Estimated by a model fitted to DFT

## monoclinic hafnia (No. 14), (Cu_i–Mo_Hf) defect complex
ML-predicted HSE06 results
binding energy (positive if they attract) (Mo_Hf(+1) + Cu_i(+1) → Mo_Hf–Cu_i(+2)): 0.09 eV